# A fitted model's guesses (not first-principles results)

hexagonal GaAs (space group P63mc), substitutional indium impurity at the gallium site by ML-HSE06 hybrid DFT (remark: further charges may be stable) => (0/-1) defect level above the top of the valence band 1.8 eV
YB3O6 (space group Pbcn), Cl on O's site by ML-r2SCAN+rVV10 with HSE06 band edges (remark: further charges may be stable) => (0/-1) defect level above the top of the valence band 5.3 eV
rhombohedral MgCdSe2 (space group R3m), substitutional nitrogen impurity at the selenium site by ML-r2SCAN+rVV10 with HSE06 band edges (remark: further charges may be stable) => (0/-1) defect level above the top of the valence band 0.4 eV
ThCl4 (space group I41/amd), Nb on Th's site by ML-HSE06 hybrid DFT (remark: further charges may be stable) => (0/-1) defect level above the top of the valence band 2.9 eV
Y2O3 (space group Ia-3), N on O's site by ML-r2SCAN with HSE06 band edges (remark: further charges may be stable) => (0/-1) defect level above the top of the valence band 2.4 eV
AlN (space group P42/mnm), C on N's site by ML-HSE06 hybrid DFT (remark: further charges may be stable) => (0/-1) defect level above the top of the valence band 1.9 eV
cubic RuSi (space group P213), substitutional gallium impurity at the silicon site by ML-r2SCAN with HSE06 band edges (remark: further charges may be stable) => (0/-1) defect level above the top of the valence band 0.0 eV
orthorhombic Ga2GeO5 (space group Cmcm), substitutional europium impurity at the gallium site by ML-r2SCAN with HSE06 band edges (remark: further charges may be stable) => (0/-1) defect level above the top of the valence band 4.3 eV
orthorhombic CaZn2O3 (space group Immm), substitutional sodium impurity at the oxygen site by ML-DD-RSH-CAM (remark: further charges may be stable) => (0/-1) defect level above the top of the valence band 4.1 eV
cubic Ga7AlP8 (space group F-43m), substitutional magnesium impurity at the aluminum site by ML-HSE06 hybrid DFT (remark: further charges may be stable) => (0/-1) defect level above the top of the valence band 0.1 eV
orthorhombic CaGa2Se4 (space group Fddd), selenium monovacancy by ML-HSE06 hybrid DFT (remark: further charges may be stable) => (0/-1) defect level above the top of the valence band 2.4 eV
trigonal Fe2O3 (space group P-3m1), native iron interstitial by ML-r2SCAN with HSE06 band edges (remark: further charges may be stable) => (0/-1) defect level above the top of the valence band 3.0 eV